Estimates, from a fitted model

Columns: ML-estimated lattice constant a [Å]; ML-estimated enthalpy of formation [eV/atom]; ML-estimated Debye temperature [K]; ML-estimated volume modulus [GPa]; ML-estimated volume per atom V₀ [Å³]
I4/mmm SmLaGe is 4.442 -0.79 232 55 28.8
P63 La3AgSiO7 is 9.58 -3.23 371 117 14.83
R3 CaCe2SiF2 is 6.55 -2.34 299 59 22.3